| compound | symmetry | case | method | remark | result |
|---|---|---|---|---|---|
| LaCo2B2C | I4/mmm | (111) surface | ML-r²SCAN | - | adsorption energy of H by r2SCAN -0.90 eV |
| monoclinic C10H12N4O3 | P2_1, #4 | - | ML-r²SCAN | - | mean electron effective mass 8.6 electron masses |
| orthorhombic Cd4Cu2WS11 | Fmm2, #42 | at 300 K | ML-r2SCAN+rVV10 | - | isotopically pure lattice thermal conductivity 0.88 W/(m K) |
| trigonal Sr4TiSn3Si12O36 | P312, #149 | - | ML-r²SCAN | - | mean lattice thermal conductivity with one isotope of each element at 300 K by the Boltzmann equation in r2SCAN 3.10 W/(m K) |
| I4/mmm SrGa4(103) on Cm ScAl3N4(010) [wurtzite (11-20)] | - | - | ML-r2SCAN+rVV10 with HSE06 band edges | this method failed a lab check | electron barrier 2.12 eV |
| ZrNI (2L) | - | - | ML-r2SCAN+rVV10 | this method failed a lab check | work of separation 0.261 J/m² |
| cubic NaIrPbH6 | F-43m, #216 | lead self-interstitial (Pb_i) | ML-r2SCAN with HSE06 band edges | further charges may be stable | transition level above valence band (0/-1) 2.49 eV |
| film of HfN(100) [Fm-3m] on CdAs2(100) [I4_122] | - | - | ML-r2SCAN+rVV10 with HSE06 band edges | this method failed a lab check | electron barrier 0.15 eV |